# Properties predicted by machine learning for possibly hypothetical materials

an ML model of a dielectric-dependent hybrid+SOC gives the β-Al₀.₇₅In₀.₅Ga₀.₇₅O₃/β-Al₀.₂₅In₀.₂₅Ga₁.₅O₃ heterojunction, pseudomorphic on β-Al₀.₅In₀.₅GaO₃(010) (remark: this method failed a lab check) a CBM of β-Al₀.₂₅In₀.₂₅Ga₁.₅O₃ relative to β-Al₀.₇₅In₀.₅Ga₀.₇₅O₃ of 0.0 eV. ML-DD-RSH-CAM predicts that a substitutional S impurity at the P site (S_{P}) in barium indium phosphide Ba₂In₅P₅ (Pnma) (remark: further charges may be stable) has a (+/0) CTL above the VBM of 0.8 eV. ML-r2SCAN predicts that the copper iridium fluoride CuIrF₆ (R3̄) has an E_form of -1.7 eV per atom. ML-r2SCAN+D4 predicts that a (0001)-oriented AlSiO surface (R3̄m) has a VBM depth below vacuum of 4.0 eV. ML-r2SCAN gives NiCu3 (Pnma) a B0 of 179 GPa. ML-r2SCAN gives the thorium palladium antimonide Th₃Pd₃Sb₄ (I4̄3d) (for T = 300 K) a phonon thermal conductivity of the isotopically pure crystal of 2.4 W/(m·K). ML-r2SCAN+rVV10 with HSE06 band edges predicts that cubic IrP₃ (110)/cubic BaSnO₃ (110) has a VBM of IrP₃ relative to BaSnO₃ of 3.3 eV. ML-DD-RSH-CAM gives the Li interstitial (Liᵢ) in BiAl₇Te₁₆O₄₄ (P1) (remark: further charges may be stable) a (+/0) CTL above the VBM of 3.8 eV. an ML model of a dielectric-dependent hybrid+SOC predicts that the β-(InₓGa₁₋ₓ)₂O₃ (x = 0.125)/β-(AlₓGa₁₋ₓ)₂O₃ (x = 0.75) heterojunction, pseudomorphic on β-Al₀.₅In₀.₅GaO₃(010) (remark: this method failed a lab check) has a VBM of β-In₀.₂₅Ga₁.₇₅O₃ relative to β-Al₁.₅Ga₀.₅O₃ of 0.1 eV. ML-r2SCAN gives Ho on InAs (001) an interfacial energy γ of -3.2 J m-2. ML-r2SCAN+rVV10 with HSE06 band edges predicts that the AuIn₂ (111)/monolayer SnSe₂ junction (remark: this method failed a lab check) has a barrier height ΦBn of 0.0 eV. ML-r2SCAN+rVV10 with HSE06 band edges gives the VS₂/monolayer Bi₂Se₃ junction (remark: this method failed a lab check) a barrier height ΦBn of 0.1 eV. ML-r2SCAN predicts that non-crystalline La₂₇.₃Nb₆.₄Y₃.₇O₆₂.₅ (remark: a learned potential made the glass) has an ε(0) of 25. ML-r2SCAN gives ScZn on β-Ga₂O₃ (100) an interfacial energy γ of -4.3 J m-2. ML-r2SCAN predicts that Rb₂GeF₆ (rubidium hexafluorogermanate) (P6₃mc) has a static dielectric constant ε0 of 5.4. ML-r2SCAN predicts that Y5ScMg4 (P4/mmm) has an electron-phonon resistivity at 300 K of 66 μΩ cm.